# Neural-network predictions

FeAu3As8 [R-3] by ML-r²SCAN → αs (opaque sample) 42.8 %
orthorhombic Sr₅BaAg₂ [Immm] by ML-r²SCAN → αs (opaque sample) 34.3 %
tetragonal SrPdSbSi₂ [I4mm] by ML-r²SCAN → αs (opaque sample) 42.7 %
tetragonal PrAg₂Si₂ [I4/mmm] by ML-r²SCAN → αs (opaque sample) 47.0 %
Ag2GaSn [I-42d] by ML-r²SCAN → αs (opaque sample) 24.5 %
orthorhombic Sr₂AuRh₃ [Fmmm] by ML-r²SCAN → αs (opaque sample) 45.3 %
Ni9Sn2Mg [P4/mmm] by ML-r²SCAN → αs (opaque sample) 33.1 %
tetragonal Tl₄SiSe₃ [I4/mmm] by ML-r²SCAN → αs (opaque sample) 53.8 %
Ni2Au5Zn2 [P4/mmm] by ML-r²SCAN → αs (opaque sample) 30.8 %
Hf4LiC2Sn [P-6m2] by ML-r²SCAN → αs (opaque sample) 45.5 %
orthorhombic Sr₂Au₃Sn₂ [Cmcm] by ML-r²SCAN → αs (opaque sample) 42.8 %
tetragonal Sc₂MgCu [P4/mmm] by ML-r²SCAN → αs (opaque sample) 40.5 %